# Values estimated by a neural network for known or invented materials (not calculations)

Na2BaMo2O8 [C2/c] / ML-r2SCAN / electronic part of the relative permittivity at the r²SCAN level: 2.95
amorphous arsenic-antimony-selenium (28 at.% As, 26 at.% Sb and 46 at.% Se) / ML-r2SCAN+rVV10 (remark: a learned potential made the glass) / material density: 5.02 g/cc